Estimated by a model fitted to DFT

Formula & Functional & Remark & Result \\
\hline
P4/mcc NbTe4(100) on C2/m TaAs2(20-1) & ML-predicted r2SCAN+rVV10 & - & separation work 0.7 J m-2 \\
cubic Ir(111) on cubic C(110) & ML-predicted r2SCAN+rVV10 & this method failed a lab check: work of separation & separation work 4.8 J m-2 \\
Fm-3m LaMg3(100) on Cmme Pb2OClF(010) & ML-predicted r2SCAN+rVV10 & this method failed a lab check: work of separation & separation work 0.6 J m-2 \\
cubic CoSi2(111) on trigonal CaMg2As2(0001) & ML-predicted r2SCAN+rVV10 & this method failed a lab check: work of separation & separation work 1.3 J m-2 \\
hexagonal WN(0001) on cubic InP(111)A & ML-predicted r2SCAN+rVV10 & this method failed a lab check: work of separation & separation work 3.8 J m-2 \\
rhombohedral RbSmS2(11-20) on trigonal La2O3(01-11) & ML-predicted r2SCAN+rVV10 & - & separation work 1 J m-2 \\
cubic HoTe(100) on cubic RbBr(100) & ML-predicted r2SCAN+rVV10 & this method failed a lab check: work of separation & separation work 0.2 J m-2 \\
Fm-3m PbS(100) on F-43m ZrCoBi(100) & ML-predicted r2SCAN+rVV10 & - & separation work 1.8 J m-2 \\
hexagonal Co(10-10) on orthorhombic Hf3AlN(001) & ML-predicted r2SCAN+rVV10 & - & separation work 4.1 J m-2 \\
Pm-3n Nb3Sn(110) on C2/c Cu6Sn5(001) & ML-predicted r2SCAN+rVV10 & - & separation work 3.7 J m-2 \\
rhombohedral As(0001) on rock-salt NdTe(100) & ML-predicted r2SCAN+rVV10 & - & separation work 0.8 J m-2 \\
tetragonal Mo3B2(100) on orthorhombic LiC(101) & ML-predicted r2SCAN+rVV10 & this method failed a lab check: work of separation & separation work 1.9 J m-2 \\
orthorhombic ZrPtGe(100) on cubic Co2MnGa(110) & ML-predicted r2SCAN+rVV10 & - & separation work 3.8 J m-2 \\
hexagonal SrAg5(11-21) on trigonal TiSe2(0001) & ML-predicted r2SCAN+rVV10 & - & separation work 1.1 J m-2 \\
P6/mmm TaB2(10-12) on Fm-3m NbC(100) & ML-predicted r2SCAN+rVV10 & - & separation work 3.5 J m-2 \\
cubic CoSi(100) on cubic NaCl(100) & ML-predicted r2SCAN+rVV10 & this method failed a lab check: work of separation & separation work 0.4 J m-2 \\
Au(111) on WSi2(101) (molybdenum disilicide structure) & ML-predicted r2SCAN+rVV10 & this method has passed no lab check, and failed one on pairs that react & ideal work of separation (W_sep) 2.4 J m-2 \\
Rh(111)/MgB-ended MgB2(10−14) (aluminium diboride type) interface & ML-predicted r2SCAN+rVV10 & this method has passed no lab check, and failed one on pairs that react & ideal work of separation (W_sep) 3.8 J m-2 \\
Fm-3m Ag(111) on P63/m Si3N4(10-10) & ML-predicted r2SCAN+rVV10 & this method failed a lab check: work of separation & separation work 1.6 J m-2 \\
cubic VH2(110) on cubic Yb(110) & ML-predicted r2SCAN+rVV10 & - & separation work 1.7 J m-2 \\
Cmcm BaZnOS(011) on P63/mmc MnTe(0001) & ML-predicted r2SCAN+rVV10 & - & separation work 0.7 J m-2 \\
orthorhombic ScSi(010) on orthorhombic Ti6Ge5(011) & ML-predicted r2SCAN+rVV10 & - & separation work 2.2 J m-2 \\
AlB2-type YSi2(10-11) on hexagonal Mg(10-10) & ML-predicted r2SCAN+rVV10 & - & separation work 1.5 J m-2 \\
Cu3Au(111)/CoSi2(110) (fluorite type) interface & ML-predicted r2SCAN+rVV10 & this method has passed no lab check, and failed one on pairs that react & ideal work of separation (W_sep) 2.9 J m-2 \\
tetragonal TaP(001) on kagome CoSn(10-10) & ML-predicted r2SCAN+rVV10 & - & separation work 4 J m-2 \\
tetragonal HfH2(112) on antiperovskite Ti3AlN(110) & ML-predicted r2SCAN+rVV10 & - & separation work 3.3 J m-2 \\
orthorhombic YGe(010) on Heusler Co2MnGe(110) & ML-predicted r2SCAN+rVV10 & - & separation work 2.9 J m-2 \\
rock-salt InTe(111) on trigonal Sc2C(0001) & ML-predicted r2SCAN+rVV10 & - & separation work 2.5 J m-2 \\
tetragonal Cu2ZnGeSe4(001) on orthorhombic Ca2SnO4(010) & ML-predicted r2SCAN+rVV10 & - & separation work 1.1 J m-2 \\
cubic NbO(100) on cubic RuAl(110) & ML-predicted r2SCAN+rVV10 & - & separation work 4.5 J m-2 \\
orthorhombic PtSi(011) on rock-salt LiH(100) & ML-predicted r2SCAN+rVV10 & this method failed a lab check: work of separation & separation work 0.8 J m-2 \\
orthorhombic InVO4(011) on tetragonal BiOBr(001) & ML-predicted r2SCAN+rVV10 & - & separation work 0.3 J m-2 \\